Surrogate-model predictions

[estimated r²SCAN+rVV10] I41/amd Mo2N(100) on P-6m2 ZrTe(11-20): work per unit area to separate the interface into two free surfaces = 2.05 J/m²
[estimated r²SCAN+rVV10] tetragonal Zr5Te4(110) grown on cubic Cu(100): work per unit area to separate the interface into two free surfaces = 1.7 J/m²